These calculated values have been blurred a little, so none is exact.

If approximate HSE06 is used for the junction between the In₀.₅Al₀.₅As layer and the underlying (001)-oriented InP, the resulting valence band step from InP to In₀.₅Al₀.₅As is 0.2 eV.
Property: valence band step from Si₀.₇₅Ge₀.₂₅ to Si; system: the interface of Si on Si0.75Ge0.25(001) (remark: the alloy is an ordered stand-in); approximate HSE06 value: -0.29 eV.
Modelling the Si₀.₅Ge₀.₅/Ge(001) heterointerface (remark: the alloy is an ordered stand-in) with approximate HSE06, one finds that the valence band step from Ge to Si₀.₅Ge₀.₅ is about -0.1 eV.
What does approximate r2SCAN give for the valence band step from Si to Si₀.₇₅Ge₀.₂₅ of the Si₀.₇₅Ge₀.₂₅/Si(110) heterointerface (remark: the alloy is an ordered stand-in)? about 0.3 eV.
Applied to the GaAs/Ge(110) heterointerface, approximate r2SCAN gives the valence band step from Ge to GaAs as about -0.80 eV.
